Surrogate-model predictions

MoTe2(0001) (P63/mmc)/FeSe2(101) (Pnnm) junction
functional: surrogate r2SCAN+rVV10
work of separation per unit area: 0.4 J/m2

Pt(110) (Fm-3m)/GaAs(111)A (F-43m) junction
functional: surrogate r2SCAN+rVV10
remark: this method failed a lab check: work of separation
work of separation per unit area: 3.3 J/m2

WSi2(101) (I4/mmm)/HfSi2(001) (Cmcm) junction
functional: surrogate r2SCAN+rVV10
work of separation per unit area: 2.9 J/m2

CuAu(110) (P4/mmm)/SrTiN2(001) (P4/nmm) junction
functional: surrogate r2SCAN+rVV10
remark: this method failed a lab check: work of separation
work of separation per unit area: 1.1 J/m2

Lu(10-10) (P63/mmc)/ZrS3(001) (P21/m) junction
functional: surrogate r2SCAN+rVV10
remark: this method failed a lab check: work of separation
work of separation per unit area: 2.7 J/m2

Pnma Sr2Sn(001) on P-4m2 Si3Ge(210) [diamond structure (310)]
functional: surrogate r2SCAN+rVV10
work of separation per unit area: 1.8 J/m2

Ni2In3(0001) (P-3m1)/Mo2B(101) (I4/mcm) junction
functional: surrogate r2SCAN+rVV10
work of separation per unit area: 3 J/m2

CoSi2(110) (Fm-3m)/In2O3(110) (Ia-3) junction
functional: surrogate r2SCAN+rVV10
remark: this method failed a lab check: work of separation
work of separation per unit area: 2.4 J/m2

BaAg2(011) (Imma)/NbSb2(10-1) (C2/m) junction
functional: surrogate r2SCAN+rVV10
work of separation per unit area: 1.3 J/m2

Ir2Si(001) (Pnma)/Tm(0001) (P63/mmc) junction
functional: surrogate r2SCAN+rVV10
work of separation per unit area: 4.7 J/m2

Pm-3n V3Si(111) on R-3m RbDyO2(0001)
functional: surrogate r2SCAN+rVV10
remark: this method failed a lab check: work of separation
work of separation per unit area: 0.5 J/m2

YGe3(010) (Cmcm)/HfSiS(001) (P4/nmm) junction
functional: surrogate r2SCAN+rVV10
work of separation per unit area: 1.5 J/m2